Predictions of a model fitted to DFT (not first-principles results):

BaMnZnSb [P4/nmm] | ML-r2SCAN+rVV10 | maximum local spin magnetic moment μ_spin within a sphere 4.16 μ_B
NaNdCu₂F₈ [No. 97] | ML-r2SCAN+U (remark: 4f moments left out) | maximum local spin magnetic moment μ_spin within a sphere 0.77 μ_B
V8Fe8B7AsAu8 [F-43m] | ML-r2SCAN | maximum local spin magnetic moment μ_spin within a sphere 2.42 μ_B
NiAt₂ [No. 122] | ML-r2SCAN+rVV10 | maximum local spin magnetic moment μ_spin within a sphere 1.23 μ_B
MgCo₃Ni₁₀Sn₂Ge₆ [No. 2] | ML-r2SCAN | maximum local spin magnetic moment μ_spin within a sphere 1.18 μ_B
Mg₂Ga₂NiAs₃ [No. 148] | ML-r2SCAN | maximum local spin magnetic moment μ_spin within a sphere 0.53 μ_B
ScCrF5 [P-43m] | ML-r2SCAN+U | maximum local spin magnetic moment μ_spin within a sphere 3.14 μ_B
Ba₂Mn₇Te₂P₆O₃₀ [No. 150] | ML-r2SCAN+U | maximum local spin magnetic moment μ_spin within a sphere 4.22 μ_B
Li4Cu3Br10 [I4/mmm] | ML-r2SCAN+U | maximum local spin magnetic moment μ_spin within a sphere 0.47 μ_B
SrYMnS₄ [No. 2] | ML-r2SCAN | maximum local spin magnetic moment μ_spin within a sphere 3.56 μ_B
Zr₉FeN₃ [No. 63] | ML-r2SCAN | maximum local spin magnetic moment μ_spin within a sphere 1.74 μ_B
Zr₃Cu₄Ge₆ [No. 139] | ML-r2SCAN | maximum local spin magnetic moment μ_spin within a sphere 0.27 μ_B